Surrogate-model predictions

Ti on Zr's site next to Ti on Zr's site in baddeleyite (ZrO2) was studied in ML-predicted HSE06 (remark: shallow levels aren't counted), where its ε(+1/0) above the valence band maximum equals 0.45 eV.
Within estimated HSE06, migration of interstitial Co in SnO2 (P42/mnm) (rutile, charge +1) is found to have an energy barrier for diffusion (excluding formation) of 0.53 eV.
The Mg_Si substitutional defect and Se occupying one Si site on neighbouring sites in silicon was studied in surrogate HSE06, where its binding energy (positive if they attract) (Mg_Si(-1) + Se_Si(+1) → Mg_Si–Se_Si(0)) equals 2.58 eV.
The 1NN complex of one Ba atom in place of a host Hf atom with La at a site normally held by Hf in m-HfO2 was studied in surrogate HSE06, where its binding energy (positive if they attract) (Ba_Hf(0) + La_Hf(0) → Ba_Hf–La_Hf(0)) equals 0.7 eV.
Within estimated HSE06, Ti on Si's site next to interstitial K in β-Si3N4 is found to have a fixed-charge binding energy (q = 0) of 1.01 eV.
An interstitial H atom immediately neighbouring a single Zr atom replacing Al in θ-Al2O3 was studied in estimated HSE06 (remark: shallow levels aren't counted), where its energy of the +2/0 transition above the valence band top equals 3.31 eV.
A complex of Be replacing a C atom and a Be atom occupying a C site in C (Fd-3m) was studied in ML-estimated HSE06, where its binding energy (positive if they attract) (Be_C(-1) + Be_C(-1) → Be_C–Be_C(-2)) equals 1.24 eV.
A complex of Na at a Ga site and the O vacancy in β-Ga2O3 was studied in estimated HSE06 (remark: shallow levels aren't counted), where its energy of the +1/0 transition below the conduction band bottom equals 3.42 eV.
Within surrogate r2SCAN, Ti atom at an interstitial site [0] in AlN (P63mc) (wurtzite) is found to have a migration barrier of 2.2 eV.
Within surrogate r2SCAN, the +2 state of O_As–V_As pair in GaAs (F-43m) (zinc-blende) is found to have a migration barrier of 2.39 eV.
Within ML-HSE06, a complex of a Be_i interstitial and a Be_i interstitial in alpha-GaN (remark: shallow levels aren't counted) is found to have a location of ε(+4/+2) above the valence band edge of 2.53 eV.
Within estimated HSE06, the 1NN complex of Hf on the Si sublattice with a single B atom replacing Si in α-quartz SiO2 (remark: shallow levels aren't counted) is found to have an energy of the +1/0 transition above the valence band top of 0.33 eV.